Estimated by a model fitted to DFT

film of PtGe(001) [Pnma] on Pr₂O₃(100) [Ia3̄]; ML-predicted r2SCAN+rVV10 (remark: this method failed a lab check: work of separation); work of interfacial separation 1.3 J/m2